Machine-learning estimates, not calculations

Within ML-HSE06, the Br_O-Fe_Si complex in alpha-quartz SiO2 (remark: shallow levels aren't counted) is found to have a position of the -1/-2 level above the VBM of 6.8 eV.
The Mg_Al-Cl_i pair in α-Al2O3 was studied in ML-estimated HSE06 (remark: shallow levels aren't counted), where its energy of the +1/0 transition above the valence band top equals 0.89 eV.
Within ML-predicted HSE06, a nearest-neighbor pair of Sn replacing a Hf atom and an As_O substitution in monoclinic HfO2 (remark: shallow levels aren't counted) is found to have a (-1/-3) level measured from the valence band maximum of 4.9 eV.